Surrogate-model predictions for materials that may not exist.

ML-r²SCAN gives orthorhombic CdW2B2O8 (Pnma, No. 62) (at 300 K) a lattice thermal conductivity κ_l in the c direction of 3.6 W/mK.
ML-r2SCAN+rVV10 predicts that tetragonal CsBa2SnS4F (I4/mcm, No. 140) (at 300 K) has a lattice thermal conductivity κ_l in the c direction of 1.63 W/mK.
ML-r2SCAN+rVV10 gives triclinic Cd5Hg10Te3S12 (P-1, No. 2) (at 300 K) a lattice thermal conductivity κ_l in the c direction of 0.36 W/mK.
ML-r2SCAN+rVV10 predicts that triclinic As2OSe2 (P1, No. 1) (at 300 K) has a lattice thermal conductivity κ_l in the c direction of 0.89 W/mK.
ML-r²SCAN predicts that α-Gd2NCl3 (at 300 K) has a lattice thermal conductivity κ_l in the c direction of 2.05 W/mK.
ML-r²SCAN gives monoclinic Er4Bi8IO16F3 (P2_1/c, No. 14) (at 300 K) a lattice thermal conductivity κ_l in the c direction of 1.13 W/mK.
ML-r²SCAN gives tetragonal Cu2BiBS4 (I-4, No. 82) (at 300 K) a lattice thermal conductivity κ_l in the c direction of 1.01 W/mK.
ML-r²SCAN predicts that orthorhombic potassium copper protactinium sulfide K2Cu3PaS5 (Cmcm, No. 63) (at 300 K) has a lattice thermal conductivity κ_l in the c direction of 1.09 W/mK.
ML-r2SCAN+U predicts that SrCoGe2O6 (C2/c) (at 300 K) has a lattice thermal conductivity κ_l in the c direction of 5.9 W/mK.
ML-r²SCAN predicts that SnTeO4 (Pnc2) (at 300 K) has a lattice thermal conductivity κ_l in the c direction of 4.4 W/mK.
ML-r²SCAN predicts that triclinic Ca2(BO3)H (P1, No. 1) (at 300 K) has a lattice thermal conductivity κ_l in the c direction of 3.34 W/mK.
ML-r²SCAN gives monoclinic copper palladium fluoride CuPdF4 (Pc, No. 7) (at 300 K) a lattice thermal conductivity κ_l in the c direction of 3.7 W/mK.
ML-r²SCAN predicts that monoclinic OsAsTe (P2_1/c, No. 14) (at 300 K) has a lattice thermal conductivity κ_l in the c direction of 26.0 W/mK.
ML-r2SCAN+U predicts that monoclinic calcium iron oxide CaFeO2 (P2_1/m, No. 11) (at 300 K) has a lattice thermal conductivity κ_l in the c direction of 5.5 W/mK.
ML-r2SCAN+rVV10 gives Mg2Bi2Se5 (P-3m1) (at 300 K) a lattice thermal conductivity κ_l in the c direction of 0.70 W/mK.
ML-r²SCAN gives AgScS2 (R-3m) (at 300 K) a lattice thermal conductivity κ_l in the c direction of 3.7 W/mK.